# Machine-learning estimates for materials that may not exist

At the ML-HSE06 level, amorphous aluminum-arsenic-selenium-sulfur (20 at.% Al, 51 at.% As, 8 at.% Se and 21 at.% S) (remark: a learned potential made the glass) shows a predicted band gap excluding tail states of 2.25 eV.
According to ML-r2SCAN+rVV10, averaged at 300 K, PbSn3(SO4)4I8 (P1) has a direction-averaged hole mass of 3.3 m_0.
At the ML-HSE06 + SOC level, Ge0.875Sn0.125/Si0.875Ge0.0625Sn0.0625 on Si0.25Ge0.75(001) (remark: this method failed a lab check) shows a conduction band offset ΔE<sub>c</sub> (positive if lower in the first layer) of -0.44 eV.
At the ML-r²SCAN level, La4N2S3 (C2/m) shows a high-frequency relative permittivity of 5.97.
According to ML-r2SCAN+rVV10 with HSE06 band edges, monolayer ZrSe3 on Ti3C2Cl2 (remark: this method failed a lab check) has an electron injection barrier of 0.40 eV.
According to ML-HSE06, Li<sub>8</sub>Ti<sub>3</sub>TaN<sub>8</sub> (P-3m1) has a predicted band gap of 0.00 eV.
At the ML-r²SCAN level, Nb and V on each other's sites in VNb2N (Cmmm) (charge: 0) shows a formation energy of a pair of neighbouring anti-site defects of 0.62 eV.
At the ML-r²SCAN level, BaLa<sub>2</sub>Sn<sub>4</sub> (Immm) shows a Drude plasma frequency of 2.48 eV.
At the ML-r²SCAN level, Y<sub>3</sub>ScTe<sub>2</sub>Pt<sub>2</sub> (R3m) shows a Drude plasma frequency of 2.13 eV.
At the ML-r²SCAN level, crystalline W3VN4 on amorphous Al2O3 (remark: a learned potential made the glass) shows an unrelaxed work of separation of 1.19 J/m².
According to ML-r2SCAN+rVV10, Rh(111) on B-ended NbB2(0001) (aluminium diboride structure) (remark: this method failed a lab check) has a reversible work per unit area to separate the interface into two free surfaces of 4.72 J/m².
At the ML-r²SCAN level, ordered Ba<sub>0.625</sub>Sr<sub>0.25</sub>Ca<sub>0.125</sub> (Pmc2<sub>1</sub>) shows an average linear thermal expansion coefficient at room temperature of 19.8 ppm/°C.